* β-AlGaO3/β-Al0.75In0.5Ga0.75O3 heterojunction on a (010) β-Al0.5In0.25Ga1.25O3 substrate: an ML model of a dielectric-dependent hybrid+SOC (remark: this method failed a lab check) band offset VBM(first layer) − VBM(second layer) -0.04 eV